Crystal; Space group; System; Method; Result
Ca₂La(SiO₃)₃F; #11; 300 K; ML-r2SCAN; isotopically pure lattice thermal conductivity 1.95 W/(m K)
Mg3SbP; P21212; -; ML-r2SCAN; mean lattice thermal conductivity with one isotope of each element at 300 K by the Boltzmann equation in r2SCAN 2.00 W/(m K)
MnFe2Cu2PbO6; P-1; at 300 K; ML-r2SCAN; isotopically pure lattice thermal conductivity 3.9 W/(m K)
CsRb₂Ag₂GaS₄; #14; temperature: 300; ML-r2SCAN+rVV10; mean lattice thermal conductivity with one isotope of each element at 300 K by the Boltzmann equation in r2SCAN 0.33 W/(m K)
In₄AlP₅; #82; -; ML-r2SCAN+rVV10; mean lattice thermal conductivity with one isotope of each element at 300 K by the Boltzmann equation in r2SCAN 32.2 W/(m K)
KNaZn₂P₂; #164; 300 K; ML-r2SCAN+rVV10; isotopically pure lattice thermal conductivity 4.4 W/(m K)
Zn₂SO; #160; -; ML-r2SCAN+rVV10; mean lattice thermal conductivity with one isotope of each element at 300 K by the Boltzmann equation in r2SCAN 21.6 W/(m K)
CoMn₃O₈; #12; 300 K; ML-r2SCAN+U; isotopically pure lattice thermal conductivity 77 W/(m K)